The following values are all machine-learning estimates of the named functional's results, rather than calculations or measurements. Some random noise has been added.

As for a single Al interstitial at the boundary between SiGe(001) and a film of Er (remark: an idealized interface), the segregation energy (dopant energy at the best interface site minus that inside the semiconductor) with ML-r2SCAN comes out at -3.11 eV.
What does ML-HSE06 give for the defect-defect binding energy of the first-neighbour pair formed by Si substituting for S and the Ru-on-W substitution in bulk 2H-WS2 (remark: all defects neutral)? about 1.10 eV.
The predicted neutral complex binding energy for substitutional H on the Se site immediately neighbouring Sc at a site normally held by Mo in monolayer MoSe2, using ML-HSE06, is 1.0 eV.
Within ML-r2SCAN, the dopant segregation energy (best interface site relative to the semiconductor interior, negative if the interface is preferred) for Se at a site normally held by Ge at the Ge(001) face beneath a layer of YSb (remark: an idealized interface) comes to about -3.2 eV.
For a single Cl interstitial added to a vacancy with one Se on neighbouring lattice sites in Ge (Fd-3m), the ML-HSE06 incremental binding energy (separate cluster and interstitial minus the combined complex, all neutral) is 3.1 eV.
Next is Cu(001) on V2C(111) (ζ-Fe2N structure) with F at a dose of 1.0e15 cm^-2 where the two meet (remark: not checked against measurements), where ML-r2SCAN puts the relaxed separation work at 0.2 J/m2.
Method: ML-HSE06; property: neutral-pair binding energy; structure: Sc at a site normally held by Si as a nearest neighbour of F substituting for C in SiC (P63mc); value: 4.3 eV.
Estimated separation energy per unit area (after relaxation, impurity kept on the side that minimizes the energy) for the TiAl(101)/polar orthorhombic hafnia-type HfO2(210) junction incorporating 0.19 ML of H (remark: this method failed a lab check: a work of adhesion's change between two substrates) (ML-r2SCAN+rVV10): about 1.7 J/m².
For substitutional Br on the Si site as a nearest neighbour of Zn on the Ge sublattice in SiGe (F-43m), the ML-HSE06 neutral complex binding energy is 2.3 eV.
Here the bulk-to-interface transfer energy (dopant energy at the best interface site minus that in the semiconductor) for Pd5In3 on Si(111) with one Fe atom in an interstitial position at the interface (remark: an idealized interface) is given by ML-r2SCAN as about -1.4 eV.
For the Si-on-S substitution in the first coordination shell of Ru on the Mo sublattice in monolayer MoS2, the neutral-state binding energy expected from ML-HSE06 is 1.53 eV.
Note that the ML-HSE06 binding energy (cost of moving the two defects far apart, all species neutral) for a defect pair in SiGe, ordered as zinc blende (the real alloy is random) with Ba substituting for Si next to Zr occupying one Si site is about 1.4 eV.
The ML-r2SCAN data give the segregation energy for a substitutional Al atom at the Si(001) face beneath a layer of Cr (remark: an idealized interface) as -1.5 eV.
If you need the defect-pair binding energy for Pt occupying one Si site and P at a site normally held by Si side by side in SiGe (remark: all defects neutral), ML-HSE06 gives about 1.0 eV.
We report the ML-r2SCAN interfacial segregation energy (energy at the preferred interface site, taking the semiconductor interior as zero) for the Nb interstitial at the interface that Ge(001) forms with W (remark: an idealized interface) as -3.18 eV.
According to ML-HSE06, the defect binding energy (pair and separate parts all uncharged, positive means bound) for Te on the O sublattice and Fe on the Ge sublattice on neighbouring sites in GeO2 (P42/mnm) equals 1.6 eV.
At the ML-HSE06 level, the binding energy for the P-on-As substitution paired with the Ru interstitial at nearest-neighbour distance in InGaAs2 (P-4m2) (remark: all defects neutral) is about 0.6 eV.
Estimated relaxed separation energy per unit area for a layer of NiAl(110) on a substrate of orthorhombic perovskite-type LaScO3(100) with an amount of S equivalent to 0.19 ML sandwiched between them (remark: this method failed a lab check: a work of adhesion's change between two substrates) (ML-r2SCAN+rVV10): 1.2 J/m2.
